Surrogate-model predictions

Within ML-estimated r2SCAN+rVV10, P63/mmc Zr(10-10) on Cmcm TiSi2(001) is found to have a work of separation of 3.6 J/m².
Within ML-estimated r2SCAN+rVV10, bcc W(100) grown on Pd2Ge(10-10) is found to have a work of separation of 4.3 J/m².